Estimates from a network trained on simulations for possibly hypothetical materials.

Compound  Symmetry  Case  Theory  Remark  Result
amorphous Hf51Y49 oxide  -  -  ML-r2SCAN+rVV10  a learned potential made the glass  Young's modulus E 131 GPa
Zr2Lu2O7  Amm2, No. 38  -  ML-r2SCANh  without LO-TO splitting  top zone-centre optical mode 767 cm^-1
Rb2TiO2S  Cmcm  -  ML-r²SCAN  -  hole effective mass 1.52 mₑ
CuZrCs4Ge3Se9  C2/m, No. 12  -  ML-r2SCAN+rVV10  -  shear modulus 10.9 GPa
V6NpMg4Ca2KO24  R-3, No. 148  -  ML-r²SCAN  -  effective mass of electrons 30 mₑ
YRbGeSe4  P21, No. 4  -  ML-r2SCAN and r2SCAN+rVV10  -  static dielectric constant κ 9.5
zinc diarsenide (ZnAs2)  P21/c, No. 14  O atom occupying an As lattice site (O_As)  ML-DD-RSH-CAM  further charges may be stable  (1+/0) level relative to the valence band maximum 0.16 eV
Be4Ga2Te2PtO15  C2/c  -  ML-r2SCAN+rVV10  -  incompressibility 208 GPa
Cu2PdAs2  P63/mmc, No. 194  -  ML-GGA-PBEsol  -  formation enthalpy -0.10 eV/atom
LaIr2 in contact with GaN (000-1)  -  -  ML-r²SCAN  -  γ_int 1.24 J/m2
Ag (111) coating on IrSi (010)  -  -  ML-r2SCAN+rVV10  this method failed a lab check  separation work 2.54 J/m2
InAlO3  R-3, No. 148  (0001) facet  ML-r²SCAN  -  ionization potential (IP) 5.98 eV
PtLuRbO3  C2/m, No. 12  -  ML-r²SCAN  -  effective mass of electrons 0.56 mₑ
NiSi2 (111)/ML α-In2Se3 (tetrahedral In down)  -  -  ML-r2SCAN+rVV10  -  energy per unit area to separate the interface into unrelaxed slabs 0.29 J/m2
AlP/InAlSb (6.25% In) heterostructure (substrate: GaSb(001))  -  -  ML-HSE06 + spin-orbit coupling  this method failed a lab check  valence band lineup (AlP measured from In0.0625Al0.9375Sb) -0.64 eV
KY3F10  Fm-3m  -  ML-HSE  -  predicted bandgap energy 9.32 eV
IrPr2Si3  P63/mmc, No. 194  -  ML-r²SCAN  -  plasma energy ħω_p 2.57 eV
ZnCo3La6  P21/m, No. 11  (2 0 -1) facet  an ML model of the study of adsorption in HSE06 (starting from r2SCAN's structures)  -  S adsorption energy (HSE06) -3.28 eV
Au3La3Si7  Amm2, No. 38  -  ML-r²SCAN  -  incompressibility 99 GPa
GaN covered by Hf0.7Pr0.3O1.85  -  -  ML-r2SCAN with hybrid band edges  a learned potential made the glass; this method failed a lab check; 4f levels left out  CBO (Hf0.7Pr0.3O1.85 minus GaN) 1.80 eV
Sn2ZrO6  P-31m, No. 162  Bi interstitial defect (Bi_i)  an ML model of the study of a defect (r2SCAN, against HSE06's band edges, with one trapped carrier's self-interaction removed)  further charges may be stable  defect formation energy E_f (EF at midgap, most favorable chemical potentials) 1.87 eV
amorphous La–Si (18 at.% La and 82 at.% Si, ρ = 2.593 g/cm³)  -  -  ML-r2SCAN+rVV10  a learned potential made the glass  formation energy -0.07 eV/atom
crystalline Nb3MoN4 on amorphous ZrO2 with 2 O/nm² between them  -  -  ML-r²SCAN  a learned potential made the glass; this method failed a lab check  effective work function 4.18 eV
Be3NdO6  Cmmm, No. 65  -  ML-GGA-PBEsol  -  incompressibility 156 GPa